Estimates, from a fitted model

For each compound: ML-estimated Debye temperature θ_D [K]; ML-estimated ΔH_f [eV atom⁻¹]; ML-estimated atomic volume [Å^3]; ML-estimated highest Γ-point phonon frequency [cm-1]
SbPt3: 206 -0.33 16.3 181
Ni0.7V0.3: 477 -0.15 11.4 283
Ge2Pb: 212 0.12 28 249
Cs0.83Fe1.6856Pt0.0344S2: 212 -0.9 24 429
Ir(BrO3)4 (P-1, #2): 209 -0.10 15.6 964
HfInPt2: 198 -0.9 17.5 161
ScGaP: 392 -1.0 18.1 346
Hf0.01Ta0.99 (Im-3m, #229): 253 -0.04 18.1 173